1. tetragonal YCuZnGa₂ (I4̄m2, tetragonal): ML-DFT-r2SCAN ⟨ε_2^inter⟩ (800–2500 nm) 22.0
2. cubic TaPd₇ (Fm3̄m, cubic): ML-DFT-r2SCAN unscreened free-carrier plasma energy ħω_p 3.82 eV
3. tetragonal Sr₂Rh₃Bi (P4/mmm, tetragonal): ML-DFT-r2SCAN predicted electronic band gap E_g with SOC included 0.00 eV
4. Fe2Ga9Rh (P4/mmm): ML-DFT-r2SCAN 700–1350 nm absorption cross section per volume of a sphere in water in the small-particle limit 3.74 μm²/μm³
5. orthorhombic SPdO₂ (Pmmm, orthorhombic): ML-r²SCAN+U resistivity scaling figure of merit ρλ for the best axis 19.1 ×10⁻¹⁶ Ω m²
6. RuO₂(101) [P4₂/mnm] grown on Nb₃Si₂(110) [P4/mbm]: ML-r²SCAN+rVV10 work function difference (RuO₂ minus Nb₃Si₂) 0.85 eV
7. rhombohedral La₂YbZn₂Ga₂Cu₂Rh₂ (R3m, rhombohedral): ML-DFT-r2SCAN imaginary dielectric function ε_2 (interband only) at 3 eV 10.0
8. tetragonal CaNi₄Ge₆ (I4̄2m, tetragonal): ML-DFT-r2SCAN reflectivity at 450 nm 54.8 %
9. tetragonal AgCd₂AlS₄ (I4̄, tetragonal): ML-DFT-r2SCAN polaron effective mass m_p* (holes) 1.56 m₀
10. orthorhombic NaErGeTe₄ (Pnma, orthorhombic): ML-r²SCAN+rVV10 (remark: 4f moments left out) net spin moment 0.000 μB per atom
11. orthorhombic Sr₄YTaO₈ (Cmmm, orthorhombic): ML-DFT-HSE06 α_el 23.6 Å³ per formula unit
12. K3Sc2Br9 (R-3c): ML-r²SCAN+rVV10 largest phonon band gap 54 1/cm